Estimates, from a fitted model

# ML-estimated ε_0; ML-estimated nanoindentation hardness [GPa]; ML-estimated Debye temperature [kelvins]; ML-estimated bulk modulus B [GPa]; ML-estimated energy gap [eV]
Li2Mo2Se7: 11.1, 1.5, 181, 22.0, 1.23
Ca2ErO5: 13.8, 5.7, 458, 112, 4.59
V4GeO8 (F-43m): 14.1, 13, 581, 195, 0.92
RbTbV4O12: 11.1, 4.9, 336, 60, 2.55
Ba3Bi2Ta4Se16: 29.1, 1.7, 162, 32.5, 1.10
KBa2F5: 8.1, 1.0, 275, 44.8, 9.98
BaP2(HO2)4: 7.0, 2.2, 347, 36.6, 7.49
Ca4GdGa3O10: 12.7, 6.9, 444, 115, 5.00